Surrogate-model predictions

alpha-gallium mononitride, Y$_{\mathrm{Ga}}$-V$_{\mathrm{N}}$
functional: ML-HSE06
association energy (> 0 is attractive) for Fermi energy at the conduction band edge: 0.94 eV

m-hafnium(IV) oxide, As$_{\mathrm{Hf}}$-Ca$_{\mathrm{Hf}}$
functional: ML-predicted HSE06
association energy (> 0 is attractive) for As$_{\mathrm{Hf}}^{•}$ + Ca$_{\mathrm{Hf}}^{×}$ → (As$_{\mathrm{Hf}}$-Ca$_{\mathrm{Hf}}$)$^{•}$: 0.78 eV

4H-SiC [P63mc], Ge on C's site next to Ge on Si's site
functional: ML-HSE06
association energy (> 0 is attractive) for Ge$_{\mathrm{C}}^{×}$ + Ge$_{\mathrm{Si}}^{×}$ → (Ge$_{\mathrm{C}}$-Ge$_{\mathrm{Si}}$)$^{×}$: -0.1 eV

tetragonal SrTiO3 [I4/mcm], Mn on Sr's site next to a vacancy of O
functional: estimated HSE06
remark: shallow levels aren't counted
trap level E$_t$ − E$_v$ (4+/3+): 0.6 eV

La2O3 [P-3m1], Ta migration by the interstitial mechanism, hexagonal, charge +2
functional: surrogate HSE06
migration barrier: 1.77 eV

diamond-cubic germanium [Fd$\bar{3}$m], diffusion of the Hf$_{\mathrm{Ge}}$-V$_{\mathrm{Ge}}$ complex, -2 charge state
functional: ML-predicted r2SCAN
migration barrier: 1.77 eV

α-quartz silicon(IV) oxide [P3$_2$21], Zr interstitial migration, +1 charge state
functional: surrogate r2SCAN
migration barrier: 0.54 eV

tetragonal zirconium(IV) oxide [P4$_2$/nmc], Pt interstitial migration, +4 charge state
functional: surrogate r2SCAN
migration barrier: 2.64 eV

diamond cubic Si [Fd-3m], interstitial Cu next to interstitial N
functional: estimated HSE06
remark: shallow levels aren't counted
trap depth E$_c$ − E$_t$ (2+/+): 1.13 eV

zinc-blende boron nitride [F$\bar{4}$3m], I interstitial migration, +3 charge state
functional: surrogate r2SCAN
migration barrier: 3.72 eV

2H-WS2 [P63/mmc], Ti on W's site next to a vacancy of W
functional: ML-estimated HSE06
association energy (> 0 is attractive) for Ti$_{\mathrm{W}}$′ + V$_{\mathrm{W}}$′ → (Ti$_{\mathrm{W}}$-V$_{\mathrm{W}}$)′′: 0.49 eV

CdTe [F-43m], W migration by the vacancy mechanism, zinc-blende, on Cd's site, paired with a vacancy of Cd, charge -3
functional: surrogate HSE06
migration barrier: 1.58 eV

anatase titanium(IV) oxide [I4$_1$/amd], Ga interstitial migration, +1 charge state
functional: ML-predicted r2SCAN
migration barrier: 0.96 eV

hafnium(IV) silicate (HfSiO$_4$) [I4$_1$/amd], Cl$_{\mathrm{O}}$-Y$_{\mathrm{Hf}}$
functional: ML-predicted HSE06
association energy (> 0 is attractive) for Cl$_{\mathrm{O}}^{••}$ + Y$_{\mathrm{Hf}}^{×}$ → (Cl$_{\mathrm{O}}$-Y$_{\mathrm{Hf}}$)$^{••}$: 0.73 eV

cassiterite (tin(IV) oxide), Mg$_{\mathrm{Sn}}$-V$_{\mathrm{O}}$
functional: ML-estimated HSE06
association energy (> 0 is attractive) for Mg$_{\mathrm{Sn}}^{×}$ + V$_{\mathrm{O}}^{••}$ → (Mg$_{\mathrm{Sn}}$-V$_{\mathrm{O}}$)$^{••}$: 1.07 eV

ordered Hf$_{0.5}$Zr$_{0.5}$O$_2$ [Pc], C$_{\mathrm{Zr}}$-Si$_{\mathrm{Hf}}$, an ordered alloy
functional: ML-predicted HSE06
remark: shallow levels aren't counted
trap level E$_t$ − E$_v$ (5-/6-): 5.47 eV

α-quartz germanium(IV) oxide, Al$_{\mathrm{Ge}}$-W$_{\mathrm{Ge}}$
functional: surrogate HSE06
remark: shallow levels aren't counted
donor ionization energy (+/0): 1.88 eV

wurtzite aluminium nitride [P6$_3$mc], Sn$_{\mathrm{Al}}$-Cl$_{\mathrm{i}}$
functional: surrogate HSE06
association energy (> 0 is attractive) for Fermi energy at the conduction band edge: 0.37 eV

rhombohedral lithium metatantalate [R3c], Pt interstitial migration, neutral
functional: surrogate r2SCAN
migration barrier: 1.3 eV

zinc-blende gallium monophosphide [F$\bar{4}$3m], Be$_{\mathrm{Ga}}$-Ni$_{\mathrm{i}}$
functional: ML-estimated HSE06
remark: shallow levels aren't counted
acceptor ionization energy (0/-): 1.02 eV

α-aluminum(III) oxide, As$_{\mathrm{Al}}$-Te$_{\mathrm{O}}$
functional: surrogate HSE06
association energy (> 0 is attractive) for As$_{\mathrm{Al}}^{••}$ + Te$_{\mathrm{O}}^{×}$ → (As$_{\mathrm{Al}}$-Te$_{\mathrm{O}}$)$^{••}$: 1.25 eV

wurtzite zinc monoxide, N$_{\mathrm{O}}$-Y$_{\mathrm{Zn}}$
functional: estimated HSE06
remark: shallow levels aren't counted
trap level E$_t$ − E$_v$ (4+/+): 0 eV

beta-trisilicon tetranitride [P6$_3$/m], Ta$_{\mathrm{Si}}$-Na$_{\mathrm{i}}$
functional: ML-predicted HSE06
association energy (> 0 is attractive) for neutral defects: 2.09 eV

rock-salt magnesium monoxide [Fm$\bar{3}$m], Mn interstitial migration, +3 charge state
functional: ML-estimated HSE06
migration barrier: 0.93 eV